These calculated values have been blurred a little, so none is exact.

In approximate HSE06+SOC, the valence band offset of Hg0.625Mg0.375Te with respect to CdTe associated with Hg0.625Mg0.375Te/CdTe on CdTe(001) is about 0.2 eV.
Approximate r2SCAN (VASP, relaxed) puts the E_seg (bulk → site) for In for Si in the film (site 10, with 4 Ti and 3 Si as neighbours) at a contact of amorphous Ti0.50Si0.50 on Si, wide sample 10 at about -1.94 eV.
For a nearest-neighbor La_Ca–O_F pair in fluorite CaF2, we find the approximate HSE06 hybrid DFT Eb (positive means attraction) for neutral pair from neutral constituents to be about 5.22 eV.
Method: approximate HSE06 hybrid DFT; property: metastable (0/-1) thermodynamic transition level below the conduction band edge; structure: Ca on Y's site next to Si on Y's site in cubic Y2O3 (Ia-3); value: 0.92 eV.
For a film of SiC (110) [F-43m] on Ba4As2O (001), the conduction band offset of SiC with respect to Ba4As2O expected from approximate r2SCAN+rVV10 with HSE06 band edges is about -0.04 eV.
In this work, the electron SBH shift for Sb-doped a-Ti0.50Si0.50/Si contact sample 9 (dopant on Si site 4, layer 2, coordination: 2 Ti + 4 Si) at the approximate r2SCAN (VASP, relaxed, spin orbit: False) level is about 0.22 eV.
Our approximate PBE0 estimate of the (+2/+1) thermodynamic transition level above the valence band edge for a nearest-neighbor La_Hf–W_Hf pair in monoclinic HfO2 is about 0.80 eV.
[approximate r2SCAN+rVV10 with HSE06 band edges] The Schottky barrier height for electrons for P63/mcm Sc5Si3(10-10) on P-4m2 AlInP2(100) [zincblende (110)] (remark: this method failed a lab check: a barrier's change between two metals on one substrate) is 0.83 eV.
Estimated migration energy for two-dimensional diffusion in the (0 0 1) plane for interstitial calcium diffusion in hexagonal La2O3 (P-3m1, +2 charge state) (approximate r2SCAN meta-GGA): 1.3 eV.
The entry for interstitial boron diffusion in WC-type TaN (P-6m2) records the approximate r2SCAN meta-GGA migration energy for two-dimensional diffusion in the (0 0 1) plane as about 0.52 eV.
Next is the a-HfO2–InSn interface (remark: a learned potential made the glass), where approximate r2SCAN meta-GGA puts the W_sep (unrelaxed) at 0.8 J/m^2.
For the metastable (-4/-5) thermodynamic transition level above the valence band edge of a nearest-neighbor Ta_Hf–V_O pair in ordered Hf0.5Zr0.5O2 (Pc, ordered alloy phase) (remark: some electrons of Ta_Hf–v_O(-5) may be the host's own; Ta_Hf–v_O(-5) may not be converged), approximate r2SCAN meta-GGA yields 4.5 eV.
When a nearest-neighbor Al_Hf–N_O pair in polar orthorhombic HfO2 (Pca21) is treated with approximate HSE06 hybrid DFT, the Eb (positive means attraction) for neutral pair from neutral constituents is about 1.51 eV.
What does approximate HSE06 hybrid DFT give for the Eb (positive means attraction) for B_Ga (q = 0) + V_As (q = +3) → (B_Ga–V_As) (q = +3) of a nearest-neighbor B_Ga–V_As pair in zinc-blende GaAs (remark: B_Ga–v_As can rearrange into a lower defect; v_As can rearrange into a lower defect)? about 0.15 eV.
The predicted valence band offset of Mo0.5W0.5S2 with respect to BN for the BN/MoxW1−xS2 (x = 0.5) vdW heterojunction (remark: this method failed a lab check: barrier for holes), using approximate r2SCAN+rVV10 with HSE06 band edges, is 0.42 eV.
